{"compound": "Ag16PbCa7Ge8S32", "space_group": "P1", "system": "(10-1) surface", "method": "ML-r²SCAN", "surface energy [J/m2]": 0.40}
{"compound": "Sc4Al2CdIn2S12", "space_group": "C2", "method": "ML-r²SCAN", "bulk modulus [GPa]": 57}
{"compound": "PdSn on Si(001)", "method": "ML-r2SCAN with HSE06 band edges", "remark": "this method failed a lab check", "electron barrier [eV]": 0.63}
{"compound": "tantalum dioxide (100) [P42/mnm]/CuPN2(110) [I-42d] Schottky contact, fit 2", "method": "ML-r2SCAN+rVV10 with HSE06 band edges", "remark": "this method failed a lab check", "electron barrier [eV]": 1.81}
{"compound": "Si/Si0.75Ge0.25 on Si0.6875Ge0.3125(110)", "method": "ML-HSE06+SOC", "remark": "this method failed a lab check", "electron barrier from the first layer into the second [eV]": 0.14}
{"compound": "amorphous In0.64Mg0.19Ga0.17O1.405", "method": "ML-r2SCAN+rVV10", "remark": "a learned potential made the glass", "Young's modulus [GPa]": 113}
{"compound": "Sr6In6Ge3O22", "space_group": "C2/m", "method": "ML-r²SCAN", "mean linear thermal expansion at 300 K [ppm/K]": 8.3}
{"compound": "GeHgO(SO4)", "space_group": "P-1", "system": "(100) slab", "method": "ML-r²SCAN", "ionization potential [eV]": 7.40}
{"compound": "hexagonal molybdenum phosphide (10-10) surface", "method": "an ML model of the study of adsorption in HSE06+D4 (starting from r2SCAN's structures)", "adsorption energy of Cl by HSE06+D4 [eV]": -1.47}
{"compound": "Y2La3In2", "space_group": "R-3m", "system": "point defect V_In (q = 0), in the indium-rich limit", "method": "ML-r²SCAN", "formation energy [eV]": 2.44}
{"compound": "junction between K0.5Ag0.5NbO3 and barium zirconate on SrHf0.75Ti0.25O3(001)", "method": "an ML model of a dielectric-dependent hybrid+SOC", "remark": "this method failed a lab check", "hole barrier from the first layer into the second [eV]": 0.68}
{"compound": "Ca2HoSbO6", "space_group": "P21/c", "system": "(110) surface", "method": "ML-r²SCAN", "surface energy [J/m2]": 1.43}
{"compound": "platinum dioxide (110) [Pnnm]/calcium zirconate (100) [Pnma] stack", "method": "ML-r2SCAN+rVV10", "remark": "this method failed a lab check", "work of separation [J/m²]": 2.35}
{"compound": "NaSbO3/Ba0.5Pb0.5TiO3 on CaTiO3(001)", "method": "an ML model of a dielectric-dependent hybrid+SOC", "remark": "this method failed a lab check", "electron barrier from the first layer into the second [eV]": 0.56}
{"compound": "amorphous HfSiOxNy (Hf:Si = 64:36, O:N = 65:35)", "method": "ML-r2SCAN+rVV10", "remark": "a learned potential made the glass", "density [g/cm³]": 7.45}
{"compound": "amorphous AlLaPYOxNy (Al:La:P:Y = 47:39:10:4, O:N = 77:23)", "method": "ML-r²SCAN", "remark": "a learned potential made the glass", "static dielectric constant": 16.3}
{"compound": "Hg-doped Cu at 450 K", "method": "ML-r²SCAN", "free energy of segregation to grain boundaries [eV]": -0.54}
{"compound": "BaZn3O4", "space_group": "Pmn21", "system": "Ba and Zn on each other's sites, charge: 0", "method": "ML-r²SCAN", "energy to exchange two nearby atoms [eV]": 2.30}
{"compound": "Fm-3m NaBr(100) on I-42d MgSiAs2(101)", "method": "ML-r2SCAN+rVV10", "remark": "this method failed a lab check", "work of separation [J/m²]": 0.31}
{"compound": "ZnCo6Si5 (010) surface", "space_group": "Cmmm", "method": "ML-r²SCAN", "work function [eV]": 4.87}
{"compound": "Cu2ZnMo2O8", "space_group": "P21/c", "method": "ML-r²SCAN", "hole mass [m_e]": 8.4}
{"compound": "1L-GaTe/lead(110)", "method": "ML-r2SCAN+rVV10", "unrelaxed work of separation [J/m²]": 0.32}
{"compound": "amorphous Mo0.56Si0.44", "method": "ML-r²SCAN", "remark": "a learned potential made the glass; the modulus is about 15% above a fully relaxed glass's", "Young's modulus [GPa]": 205}
{"compound": "1L-phosphorene/ruthenium aluminide (110)", "method": "ML-r2SCAN+rVV10 with HSE06 band edges", "remark": "this method failed a lab check", "electron barrier [eV]": 0.43}